Task: estimate the ML-r2SCAN result for monoclinic PdSn5 in No. 12.
Answer: bulk modulus 60 GPa

Q: What does ML-r2SCAN+rVV10 give for monoclinic ZrZnNa2O4 in No. 7?
A: The bulk modulus is 79 GPa.

Task: estimate the ML-r2SCAN+rVV10 result for tetragonal HfPb2S4 in No. 139.
Answer: bulk modulus 63 GPa

Q: What does ML-r2SCAN give for cubic Ni7Co7Al2Y3 in No. 229?
A: The bulk modulus is 144 GPa.

Task: estimate the ML-r2SCAN result for hexagonal CoY4PC3 in No. 191.
Answer: bulk modulus 115 GPa

Q: What does ML-r2SCAN give for cubic AlCa3Ba in No. 221?
A: The bulk modulus is 20.9 GPa.

Q: What does ML-r2SCAN give for hexagonal Ni2Ge3 in No. 194?
A: The bulk modulus is 134 GPa.

Task: estimate the ML-r2SCAN result for cubic RbBF4 in No. 230.
Answer: bulk modulus 16.9 GPa

Q: What does ML-r2SCAN give for ThFeAl in C2/m?
A: The bulk modulus is 84 GPa.

Task: estimate the ML-r2SCAN+rVV10 result for orthorhombic ordered BiSb0.25P0.75 in No. 38.
Answer: bulk modulus 42.4 GPa

Q: What does ML-r2SCAN give for monoclinic O11NiGe24 in No. 5?
A: The bulk modulus is 62 GPa.

Q: What does ML-r2SCAN+rVV10 give for triclinic ScMg3Li3Cs4GeS9 in No. 2?
A: The bulk modulus is 29.9 GPa.